The ML-estimated bulk modulus of Sr(PIr)2 is roughly 80 GPa. The ML-estimated bulk modulus of Mg0.7Fe2.3O4 is roughly 210 GPa. The ML-estimated bulk modulus of Na5TlO4 is roughly 51 GPa. The ML-estimated bulk modulus of Zr0.477Nb4.293Te4 is roughly 72 GPa. The ML-estimated bulk modulus of Ru11Si19 is roughly 210 GPa. The ML-estimated bulk modulus of BaFe2Se2.6Te0.4 is roughly 33 GPa. The ML-estimated bulk modulus of Bi2Cu2O5 is roughly 63 GPa. The ML-estimated bulk modulus of MnAl1.9Bi0.1O4 is roughly 190 GPa.